Surrogate-model predictions for real and hypothetical materials (not simulated directly).

Calculations on cubic CoSi(110)/monoclinic YTaO₄(001) with ML-r2SCAN+rVV10 (remark: this method failed a lab check) yield a work of interfacial separation of 1.00 J/m^2.

Calculations on face-centered cubic Pt(111)/orthorhombic Cu₂ZnSiS₄(110) with ML-r2SCAN+rVV10 (remark: this method failed a lab check) yield a work of interfacial separation of 1.45 J/m^2.

Calculations on monoclinic InTaO₄(110)/cubic ZnGa₂O₄(100) with ML-r2SCAN+rVV10 (remark: this method failed a lab check) yield a work of interfacial separation of 2.45 J/m^2.

With ML-r2SCAN+rVV10, we obtain for layered hexagonal MgMoN₂(101̄2)/cubic CdSe(110) (remark: this method failed a lab check) a work of interfacial separation of 1.12 J/m^2.

Calculations on orthorhombic TiGe₂(010)/tetragonal La₂Pd₂O₅(110) with ML-r2SCAN+rVV10 (remark: this method failed a lab check) yield a work of interfacial separation of 1.68 J/m^2.

With ML-r2SCAN+rVV10, we obtain for P42/mnm SnO2(100) on Pnma LaScO3(001) (remark: this method failed a lab check) a work of interfacial separation of 2.66 J/m^2.

Calculations on cubic ScNiSb(110)/tetragonal RbAgO(110) with ML-r2SCAN+rVV10 (remark: this method failed a lab check) yield a work of interfacial separation of 1.11 J/m^2.

With ML-r2SCAN+rVV10, we obtain for Fd-3m La2Zr2O7(110) on I-42d CuInSe2(110) (remark: this method failed a lab check) a work of interfacial separation of 0.63 J/m^2.

Calculations on face-centered cubic Al(111)/matlockite-type CaHBr(001) with ML-r2SCAN+rVV10 (remark: this method failed a lab check) yield a work of interfacial separation of 0.23 J/m^2.

Calculations on Pbca HfO2(010) on Pm-3m SrMnO3(100) with ML-r2SCAN+rVV10 (remark: this method failed a lab check) yield a work of interfacial separation of 2.97 J/m^2.

With ML-r2SCAN+rVV10, we obtain for tetragonal CuAlS₂(101)/pyrochlore-type La₂Zr₂O₇(110) (remark: this method failed a lab check) a work of interfacial separation of 0.93 J/m^2.

With ML-r2SCAN+rVV10, we obtain for tetragonal Cu₂ZnSnSe₄(100)/monoclinic LaTaO₄(001) (remark: this method failed a lab check) a work of interfacial separation of 0.56 J/m^2.

With ML-r2SCAN+rVV10, we obtain for trigonal HfS₂(0001)/rhombohedral RbErO₂(101̄4) (remark: this method failed a lab check) a work of interfacial separation of 0.38 J/m^2.

With ML-r2SCAN+rVV10, we obtain for hexagonal TiB₂(0001)/cubic Si(110) (remark: this method failed a lab check) a work of interfacial separation of 4.50 J/m^2.

With ML-r2SCAN+rVV10, we obtain for hexagonal PtSb(101̄0)/cubic LaAlO₃(110) (remark: this method failed a lab check) a work of interfacial separation of 0.58 J/m^2.

With ML-r2SCAN+rVV10, we obtain for B2 TmTl(110)/CaF2-type NiSi₂(111) (remark: this method failed a lab check) a work of interfacial separation of 2.22 J/m^2.

Calculations on B1 KF(100)/hexagonal BN(0001) with ML-r2SCAN+rVV10 (remark: this method failed a lab check) yield a work of interfacial separation of 0.25 J/m^2.

With ML-r2SCAN+rVV10, we obtain for α-Co₂Si(100)/cubic ZrIr₃(100) (remark: this method failed a lab check) a work of interfacial separation of 5.62 J/m^2.

Calculations on trigonal HfS₂(0001)/cubic RbMnF₃(100) with ML-r2SCAN+rVV10 (remark: this method failed a lab check) yield a work of interfacial separation of 0.41 J/m^2.

With ML-r2SCAN+rVV10, we obtain for cubic CsPbF₃(110)/orthorhombic CoB(110) (remark: this method failed a lab check) a work of interfacial separation of 0.95 J/m^2.

Calculations on B1 ThSe(100)/monoclinic HfO₂(111̄) with ML-r2SCAN+rVV10 (remark: this method failed a lab check) yield a work of interfacial separation of 1.14 J/m^2.

With ML-r2SCAN+rVV10, we obtain for B3 AlSb(110)/orthorhombic Al₄CO₄(110) (remark: this method failed a lab check) a work of interfacial separation of 0.87 J/m^2.

Calculations on I4/mmm CaO2(001) on Fm-3m Cs2PtCl6(111) with ML-r2SCAN+rVV10 (remark: this method failed a lab check) yield a work of interfacial separation of 0.27 J/m^2.

With ML-r2SCAN+rVV10, we obtain for hexagonal Na₃As(0001)/antifluorite K₂Te(111) (remark: this method failed a lab check) a work of interfacial separation of 0.41 J/m^2.